| Compound | Space group | Method | Result |
|---|---|---|---|
| SrCu₂Se₂ | P3̄m1, trigonal | ML-r2SCAN meta-GGA | direction-averaged coefficient of linear thermal expansion (CLTE) at 300 K 18.8 10⁻⁶/K |
| SrZnP | Pnma, orthorhombic | ML-r2SCAN, quasi-harmonic to first order | direction-averaged linear expansion coefficient αL(300 K) computed with the r2SCAN functional 17.2 10⁻⁶/K |
| Ti8GeSi7 | P-1 | ML-r2SCAN, quasi-harmonic to first order | direction-averaged linear expansion coefficient αL(300 K) computed with the r2SCAN functional 8.3 10⁻⁶/K |
| Ta2MnNi3 | P63/mmc | ML-r2SCAN, quasi-harmonic to first order | direction-averaged linear expansion coefficient αL(300 K) computed with the r2SCAN functional 8.2 10⁻⁶/K |
| Y3Si4 | Cmcm | ML-r2SCAN, quasi-harmonic to first order | direction-averaged linear expansion coefficient αL(300 K) computed with the r2SCAN functional 11.0 10⁻⁶/K |
| In₇GaP₈ | F4̄3m, cubic | ML-r2SCAN+rVV10 | direction-averaged coefficient of linear thermal expansion (CLTE) at 300 K 4.7 10⁻⁶/K |
| V3MoFe2 | Cmmm | ML-r2SCAN, quasi-harmonic to first order | direction-averaged linear expansion coefficient αL(300 K) computed with the r2SCAN functional 8.4 10⁻⁶/K |
| WAlAs₄ | Pmma, orthorhombic | ML-r2SCAN, quasi-harmonic to first order | direction-averaged linear expansion coefficient αL(300 K) computed with the r2SCAN functional 7.0 10⁻⁶/K |
| CoAl₃ | R3̄m, rhombohedral | ML-r2SCAN meta-GGA | direction-averaged coefficient of linear thermal expansion (CLTE) at 300 K 10.0 10⁻⁶/K |
| Lu₃ZrTa₂P₆ | R3̄m, rhombohedral | ML-r2SCAN meta-GGA | direction-averaged coefficient of linear thermal expansion (CLTE) at 300 K 8.1 10⁻⁶/K |
| Ga2TiO5 | I-42d | ML-r2SCAN, quasi-harmonic to first order | direction-averaged linear expansion coefficient αL(300 K) computed with the r2SCAN functional 6.2 10⁻⁶/K |
| Sr₂Y₂AgSn₂ | P4/mmm, tetragonal | ML-r2SCAN, quasi-harmonic to first order | direction-averaged linear expansion coefficient αL(300 K) computed with the r2SCAN functional 14.7 10⁻⁶/K |
| La₆CoRu₂ | P2₁/c, monoclinic | ML-r2SCAN meta-GGA | direction-averaged coefficient of linear thermal expansion (CLTE) at 300 K 9.1 10⁻⁶/K |
| CaYNi₄Si₄ | P4mm, tetragonal | ML-r2SCAN, quasi-harmonic to first order | direction-averaged linear expansion coefficient αL(300 K) computed with the r2SCAN functional 11.0 10⁻⁶/K |
| Al₆In₃Pt | Cm, monoclinic | ML-r2SCAN meta-GGA | direction-averaged coefficient of linear thermal expansion (CLTE) at 300 K 16.3 10⁻⁶/K |
| Ti5Ni4Ga8 | Immm | ML-r2SCAN, quasi-harmonic to first order | direction-averaged linear expansion coefficient αL(300 K) computed with the r2SCAN functional 11.7 10⁻⁶/K |